Q: What does ML-r2SCAN give for CaMg2GeS4O9 (C2/m)?
A: The vibrational Helmholtz energy A$_{vib}$ at 200 K is 63.0 meV/atom.

Q: What does ML-r2SCAN+rVV10 give for Cs$_{2}$SCl$_{6}$ (Fm$\bar{3}$m, no. 225)?
A: The vibrational Helmholtz energy A$_{vib}$ at 200 K is -4.4 meV/atom.

Q: What does ML-r2SCAN+U give for Cd2FeNbO6 (R3)?
A: The vibrational Helmholtz energy A$_{vib}$ at 200 K is 46.3 meV/atom.

Q: What does ML-r2SCAN give for AlPtLa (Pnma, no. 62)?
A: The vibrational Helmholtz energy A$_{vib}$ at 200 K is -5.6 meV/atom.